Approximate values: calculated results with some random noise added.

As for the V_O–Y_Hf pair in monoclinic HfO2 (P21/c), the binding energy of the complex ((Y_Hf-V_O)[−1] from Y_Hf[−1] + V_O[0], isolated defects minus complex) with approximate DFT (r2SCAN) comes out at 0.05 eV.
The approximate DFT (r2SCAN) functional places the binding energy of the complex ((Mg_B-N_B)[−1] from Mg_B[−1] + N_B[0], isolated defects minus complex) for the N_B–Mg_B pair in h-BN (P63/mmc) at 0.16 eV.
As for the Zr_La–N_O pair in A-La2O3 (remark: the host may rearrange around N_O–Zr_La(+6); N_O–Zr_La(+6) may not be converged; the host may rearrange around N_O(+5); N_O(+5) may not be converged), the binding energy of the complex ((N_O-Zr_La)[+6] from N_O[+5] + Zr_La[+1], isolated defects minus complex) with approximate PBE0 comes out at 0.7 eV.
The binding energy of the complex ((Mg_Al-Si_Al)[0] from Mg_Al[−1] + Si_Al[+1], isolated defects minus complex) for Mg on Al's site next to Si on Al's site in wurtzite AlN (P63mc), according to approximate hybrid DFT (HSE06), is 0.63 eV.
The binding energy of the complex ((Pt_Si-S_Si)[0] from Pt_Si[−1] + S_Si[+1], isolated defects minus complex) that approximate hybrid DFT (HSE06) assigns to the S_Si–Pt_Si pair in c-Si is about 1.58 eV.
With approximate hybrid DFT (HSE06), the binding energy of the complex (Fermi energy at the valence band edge, isolated defects minus complex) for the Ca_Al–Be_Al pair in wurtzite AlN (remark: the host may rearrange around Be_Al–Ca_Al(+2)) is about 0.67 eV.
As for the In_Si–Al_Si pair in diamond cubic Si (Fd-3m), the binding energy of the complex ((Al_Si-In_Si)[−2] from Al_Si[−1] + In_Si[−1], isolated defects minus complex) with approximate hybrid DFT (HSE06) comes out at about -0.63 eV.
The table lists the approximate hybrid DFT (HSE06) binding energy of the complex ((Ga_Hf-Mg_Hf)[+2] from Ga_Hf[+1] + Mg_Hf[+1], isolated defects minus complex) for Ga on Hf's site next to Mg on Hf's site in HfZrO4 (Pc, an ordered alloy) (remark: the host may rearrange around Ga_Hf–Mg_Hf(+2); the host may rearrange around Ga_Hf(+1); the host may rearrange around Mg_Hf(+1); a lower state of Mg_Hf(+1) may be missing) as 0.67 eV.
We report the approximate hybrid DFT (HSE06) binding energy of the complex ((Mg_In-N_O)[+4] from Mg_In[0] + N_O[+4], isolated defects minus complex) for the N_O–Mg_In pair in bixbyite In2O3 (Ia-3) (remark: the host may rearrange around Mg_In–N_O(+4)) as 2.4 eV.
With exchange and correlation described by approximate hybrid DFT (HSE06), the binding energy of the complex ((N_O-Zn_In)[+1] from N_O[+2] + Zn_In[−1], isolated defects minus complex) for the Zn_In–N_O pair in bixbyite In2O3 (Ia-3) is 1.97 eV.
For a system consisting of the Si_i–Au_Si pair in diamond cubic Si, the approximate hybrid DFT (HSE06) binding energy of the complex (Fermi energy at the conduction band edge, isolated defects minus complex) is about 2.5 eV.
For the H_i–Sn_In pair in CuAu-I ordered In0.5Ga0.5As (chemically ordered alloy), the binding energy of the complex ((Sn_In-H_i)[0] from Sn_In[+1] + H_i[+1] + 2 e⁻, isolated defects minus complex) at the approximate hybrid DFT (HSE06) level of theory is 0.23 eV.
